ML-r²SCAN predicts that RbZnPmSe3 in Pnma has a high-frequency dielectric constant ε$_{∞}$ (r2SCAN) of 5.12. ML-r2SCAN+U and HSE06 predicts that monoclinic FeTiO(PO$_{4}$) in C2/c, no. 15 has an electronic part of the relative permittivity (ε$_{el}$) of 3.81. ML-HSE06 predicts that monoclinic gallium selenide Ga$_{2}$Se$_{5}$ in C2, no. 5 has an electronic part of the relative permittivity (ε$_{el}$) of 7.52. ML-r2SCAN and r2SCAN+rVV10 gives tetragonal Sr$_{6}$Ca$_{9}$N$_{5}$F$_{15}$ in I4cm, no. 108 an electronic part of the relative permittivity (ε$_{el}$) of 3.26. ML-HSE06 predicts that Mg2AlNbN4 in Pmn21 has an electronic part of the relative permittivity (ε$_{el}$) of 4.80. ML-HSE06 gives rhombohedral calcium manganese titanium oxide CaMnTi$_{2}$O$_{6}$ in R3, no. 146 an electronic part of the relative permittivity (ε$_{el}$) of 4.66. ML-HSE06 gives orthorhombic CuSi$_{2}$O$_{5}$ in Pmma, no. 51 an electronic part of the relative permittivity (ε$_{el}$) of 2.61. ML-HSE06 gives monoclinic Cr$_{3}$Si$_{4}$O$_{12}$ in P2$_{1}$, no. 4 an electronic part of the relative permittivity (ε$_{el}$) of 3.14. ML-r2SCAN+U and PBEsol+U gives SrLaFeRuO6 in P21 an electronic part of the relative permittivity (ε$_{el}$) of 9.4. ML-r2SCAN and r2SCAN+rVV10 predicts that monoclinic LiSbS$_{2}$ in C2/c, no. 15 has an electronic part of the relative permittivity (ε$_{el}$) of 9.5. ML-r²SCAN predicts that Li3Cd2SbO6 in Fddd has a high-frequency dielectric constant ε$_{∞}$ (r2SCAN) of 3.84. ML-r²SCAN predicts that rhombohedral Cs$_{7}$Al$_{2}$In$_{8}$Te$_{2}$As$_{11}$ in R3m, no. 160 has a high-frequency dielectric constant ε$_{∞}$ (r2SCAN) of 8.3.